Neural-network predictions for real and hypothetical materials (not first-principles results).

With ML-DFT (r2SCAN), we obtain for LaY7MgSn2Ge [I41/amd] a vibrational free energy (200 K) of -11 meV/atom.
With ML-r2SCAN+rVV10, we obtain for As2BaSn [I-42d] a vibrational free energy (200 K) of -15 meV/atom.
Calculations on NiO6SbV [Cc] with ML-r2SCAN+U yield a vibrational free energy (200 K) of 66 meV/atom.
With ML-r2SCAN+U, we obtain for Fe(OH)3·H2O [R3] a vibrational free energy (200 K) of 181 meV/atom.